Wherever a method is named below, the value is a machine-learned estimate of what it would give, not a calculation or measurement. Some random noise has been added.

The ML-predicted r2SCAN relaxed separation work (lower of the values for leaving the impurity on the film or on the substrate) for the NiAl(110)-on-NbN(001) (rock salt structure) interface carrying 10.3 atoms/nm² of H (remark: not checked against measurements) is 0.4 J/m2.
Method: ML-predicted r2SCAN+rVV10; property: interfacial work of separation; structure: Pb(111) on B-ended ZrB2(0001) (aluminium diboride structure) with S at a dose of 2.6e14 cm^-2 where the two meet (remark: this method has passed no lab check, and failed one on pairs that react); value: 1.78 J/m².
As for the 1NN complex of Ca on the W sublattice with a vacancy left by a missing Se atom in monolayer WSe2, the binding energy (cost of moving the two defects far apart, all species neutral) with ML-predicted HSE06 comes out at 1.61 eV.
The ML-predicted HSE06 functional places the binding energy (cost of moving the two defects far apart, all species neutral) for Cd occupying one Ga site directly beside substitutional Cd on the Ga site in GaSb at about 0.7 eV.
Method: ML-predicted r2SCAN; property: dopant segregation energy; structure: the Ru_i defect at the buried interface of YPb2 (relaxed from COD 1523371)-covered Si(001) (remark: an idealized interface); value: -2.0 eV.
This section concerns the Rh(111)/rock salt-type MgO(110) boundary decorated with 1/3 ML of F (remark: this method failed a lab check: a work of adhesion's change between two substrates), whose interfacial work of separation (both surfaces relaxed, impurity retained by the one that binds it more strongly) in ML-predicted r2SCAN+rVV10 is 1.8 J/m2.
The ML-predicted HSE06 functional places the trapping energy (energy released when the neutral cluster binds one more neutral interstitial) for a vacancy with one Mg on neighbouring lattice sites in silicon with one Mo atom in an interstitial position attached at about 2.5 eV.
With exchange and correlation described by ML-predicted r2SCAN+rVV10, the relaxed separation work for Cu(111)/TeO2(101) (paratellurite structure) with 13.9 O atoms per square nanometre between film and substrate (remark: this method failed a lab check: a work of adhesion's change between two substrates) is 0.4 J/m².
At the ML-predicted r2SCAN level, the segregation energy (energy change on moving the dopant from inside the semiconductor to its most stable interface site) for Cr at an interstitial site where ScSn2 (relaxed from COD 2003934) meets Si(110) (remark: an idealized interface) is about -1.03 eV.
Question: For Si substituting for O as a nearest neighbour of the Zn_Be substitutional defect in BeO, what is the pair binding energy (neutral charge states, negative if unbound) in ML-predicted HSE06? Answer: about 0.00 eV.
Q: What is the ML-predicted HSE06 defect binding energy (pair and separate parts all uncharged, positive means bound) for the S interstitial adjacent to Fe on the Hf sublattice in polar orthorhombic HfO2? A: about 4.18 eV.
The ML-predicted HSE06 prediction for the complex binding energy (sum of the two neutral formation energies minus that of the neutral pair) of a single W vacancy immediately neighbouring an extra Co atom between lattice sites in WS2 (P63/mmc) is 3.3 eV.
Property: segregation energy; system: one Mo atom in an interstitial position where Rh meets Ge(110) (remark: an idealized interface); ML-predicted r2SCAN value: -2.1 eV.
Applied to the Zr interstitial at the junction of YPt2 and Si(110) (remark: an idealized interface), ML-predicted r2SCAN gives the interfacial segregation energy as -2.2 eV.
We consider an interface between Er5Si3 (Mn5Si3 type) and Ge(111) containing an extra Cu atom between lattice sites (remark: an idealized interface), for which the ML-predicted r2SCAN interface segregation energy is -2.42 eV.
